Estimated by a model fitted to DFT

Compound	Functional	Work of separation [J m⁻²]
cubic PrB$_{6}$(111) with a cubic Pd$_{3}$Sn(111) overlayer	surrogate r2SCAN+rVV10	2.41
orthorhombic RuSb$_{2}$(010) with a cubic ScNiBi(110) overlayer	surrogate r2SCAN+rVV10	1.81